Learned estimates of DFT results for possibly hypothetical materials (not simulated directly):

Crystal  Symmetry  Theory  Bulk modulus [GPa]
Rh₃Pd₁₅NiCr  P2  ML-r2SCAN meta-GGA  188
strontium tungstate  P4/nbm  ML-r2SCAN meta-GGA  76
GaSc₆Sb₂  P6̄2m  ML-r2SCAN meta-GGA  76
IrCoY₂B₂N₂  P4̄m2  ML-r2SCAN meta-GGA  214
C₁₈H₁₆Ge  C2/c  ML-r²SCAN+rVV10  10
Sc₇Fe₃O₁₄  Cc  ML-r²SCAN+U  175
Pd₆Al₂₀Sc₄Lu₃Ca₃  Cmcm  ML-r²SCAN+rVV10  95
LiSi₃Te₄  P4/mmm  ML-r²SCAN+rVV10  54